{"compound": "amorphous Mg57Si43 oxynitride with 47% N", "method": "ML-r2SCAN meta-GGA", "remark": "a learned potential made the glass", "static dielectric constant": 10}
{"compound": "RbNa₂LaCl₆", "space_group": "R3", "method": "ML-r²SCAN+U", "mean electron effective mass [electron masses]": 48}
{"compound": "Pd₆AuHg₅", "space_group": "P2/m", "method": "ML-r2SCAN meta-GGA", "bulk modulus [GPa]": 134}
{"compound": "C₁₂H₈Cl₂N₄Ga", "space_group": "Fdd2", "method": "ML-r²SCAN+rVV10", "hole mass [m_e]": 8}
{"compound": "SmRhGe₃", "space_group": "I4mm", "method": "ML-r2SCAN meta-GGA", "bulk modulus [GPa]": 111}
{"compound": "AgAlS2", "space_group": "I-42d", "system": "O on S's site, in the growth that favours it most", "method": "ML-r²SCAN with HSE06 band edges", "remark": "further charges may be stable", "formation energy with Fermi level in mid gap [eV]": 1.3}
{"compound": "Td-MoTe₂–1L-GeS interface", "method": "ML-r²SCAN+rVV10 with HSE06 band edges", "remark": "this method failed a lab check", "electron barrier [eV]": 1.6}
{"compound": "Ba₇Ca₂Mn₅O₂₀", "space_group": "C2", "method": "ML-r²SCAN+U", "mean electron effective mass [electron masses]": 17}